Machine-learning estimates, not calculations

1. Im-3m Fe(100) on Pmmn Cu3Sn(001): surrogate r2SCAN+rVV10 work of separation 2.8 J/m^2
2. IrO₂(100)/NbB₂(0001): surrogate r2SCAN+rVV10 work of separation 5.4 J/m^2
3. YB₂(101̄1)/Rb₂O(111): surrogate r2SCAN+rVV10 (remark: this method failed a lab check: work of separation) work of separation 0.5 J/m^2
4. MnBi(101̄0)/ThN(111): surrogate r2SCAN+rVV10 work of separation 1.8 J/m^2